{"formula": "β-(InxGa1−x)2O3 (x = 0.125)/β-(AlxGa1−x)2O3 (x = 0.375) heterojunction, pseudomorphic on β-Al1.5Ga0.5O3(010)", "xc": "an ML model of a dielectric-dependent hybrid with spin–orbit coupling", "remark": "this method failed a lab check", "conduction band offset of β-Al0.75Ga1.25O3 with respect to β-In0.25Ga1.75O3 [eV]": 1.16}
{"formula": "C12H18FeO14S2", "sg": "P-1", "xc": "ML-r2SCAN+U+rVV10", "average electron effective mass [m0]": 5.4}
{"formula": "Cs8Ac8SnS18", "sg": "P-1", "case": "temperature: 300", "xc": "ML-r2SCAN meta-GGA", "isotope-pure κph at room temperature, averaged over directions (BTE, r2SCAN) [W/m-K]": 0.86}
{"formula": "Ta2CoAl4", "sg": "C2/m", "case": "(001) surface", "xc": "ML-r2SCAN meta-GGA", "NH2 adsorption energy (r2SCAN) [eV]": -1.12}
{"formula": "K3H5P4O14", "sg": "C2/c", "xc": "ML-r2SCAN meta-GGA", "incompressibility [GPa]": 25.3}
{"formula": "GdHf2N3", "sg": "P-3m1", "case": "(10-12) face", "xc": "ML-r2SCAN meta-GGA", "work function φ [eV]": 1.89}
{"formula": "NaDySe2", "sg": "R-3m", "case": "C-on-Se substitution", "xc": "ML-HSE06 hybrid DFT", "remark": "further charges may be stable; 4f levels left out", "(0/-) CTL above the VBM [eV]": 1.16}
{"formula": "Bi2Ge2O7", "sg": "Fd-3m", "xc": "ML-HSE06 hybrid DFT", "hole effective mass [m0]": 2.82}
{"formula": "P-4m2 InGaAs2(100) [zincblende (110)]/Fd-3m C(110) interface, lattice match 2", "xc": "ML-r2SCAN+rVV10 with HSE06 band edges", "valence band offset of InGaAs2 with respect to C [eV]": 0.29}
{"formula": "Ga(010)–RuO2(101) interface", "xc": "ML-r2SCAN+rVV10", "remark": "this method failed a lab check", "ideal work of separation [J m-2]": 2.18}
{"formula": "SmOsB2", "sg": "Pnma", "case": "(101) surface", "xc": "ML-r2SCAN meta-GGA", "work function φ [eV]": 2.36}
{"formula": "gallium in hexagonal close-packed cobalt at 700 K", "xc": "ML-r2SCAN meta-GGA", "segregation free energy at grain boundaries (ΔF_seg) [eV]": -0.17}
{"formula": "ordered Mg0.875Cd0.125", "sg": "P-6m2", "xc": "ML-r2SCAN meta-GGA", "estimated bandgap energy [eV]": 0.00}
{"formula": "amorphous Ca0.7Ga0.3O0.99N0.11 on GaN", "xc": "ML-r2SCAN with hybrid band edges", "remark": "a learned potential made the glass; this method failed a lab check", "electron tunneling barrier [eV]": 0.81}
{"formula": "CaZrF6", "sg": "Fm-3m", "case": "(110) surface, from the bulk band edges", "xc": "ML-r2SCAN meta-GGA", "valence band maximum below the vacuum level [eV]": 10.45}
{"formula": "AlAs1−xSbx (x = 0.375)/CdxMg1−xTe (x = 0.5) heterojunction, pseudomorphic on GaSb(001)", "xc": "ML-HSE06 with spin–orbit coupling", "remark": "this method failed a lab check", "conduction band offset of Cd0.5Mg0.5Te with respect to AlAs0.625Sb0.375 [eV]": 0.34}
{"formula": "K5MgZrNbO5F6", "sg": "P-421m", "xc": "ML-PBEsol+U", "remark": "without LO-TO splitting", "ω_max(Γ) [cm^-1]": 793}
{"formula": "NaLiGeWN4", "sg": "I-4", "xc": "ML-r2SCAN+rVV10", "shear modulus μ [GPa]": 51}
{"formula": "KCaGaNF", "sg": "P4/nmm", "xc": "ML-r2SCAN meta-GGA", "estimated bandgap energy [eV]": 0.00}
{"formula": "Sb3AsS4Br3Cl", "sg": "P1", "xc": "ML-r2SCAN+rVV10", "average electron effective mass [m0]": 0.80}
{"formula": "Mg2GeSiN4", "sg": "Pc", "xc": "ML-G0W0 with spin-orbit coupling", "estimated bandgap energy [eV]": 5.50}
{"formula": "Na2Mg16In4Bi4Te13", "sg": "P-1", "xc": "ML-r2SCAN+rVV10", "shear modulus μ [GPa]": 14.2}
{"formula": "Rb9Ca6Ce2UTe18", "sg": "P21/c", "xc": "ML-r2SCAN+rVV10", "estimated bandgap energy [eV]": 0.38}
{"formula": "CUBICON-type Na3VP3O9N", "case": "at 300 K", "xc": "ML-r2SCAN+U", "κL (isotopically pure) [W/m-K]": 1.20}